compound & symmetry & theory & modulus of hydrostatic compression [GPa] \\
\hline
Ba₄Zn₃Al₅ & P6̄m2 & ML-DFT-r2SCAN & 36 \\
Bi₅CoGa₄O₁₅ & P1 & ML-r2SCAN+U & 72 \\
Ba₂OAt₂ & Ibam & ML-r2SCAN+rVV10 & 24 \\
MoCoRu₂ & P4/mmm & ML-DFT-r2SCAN & 283 \\
MgCu₅Ni & I4/mmm & ML-DFT-r2SCAN & 138 \\
YAgZnF₆ & P3̄1c & ML-DFT-r2SCAN & 44 \\
CsYHf2O6 & P-31m & ML-DFT-r2SCAN & 43 \\
Lu6In5RhO18 & Cm & ML-DFT-r2SCAN & 159 \\
Y₄Al₃Ni₂ & P2/m & ML-DFT-r2SCAN & 73 \\
La₂In₃Zn₄Ag & P4̄m2 & ML-DFT-r2SCAN & 68 \\
In₂ScZr₂S₆ & C2/m & ML-r2SCAN+rVV10 & 35 \\
Mg₂InIrO₆ & R3 & ML-DFT-r2SCAN & 168 \\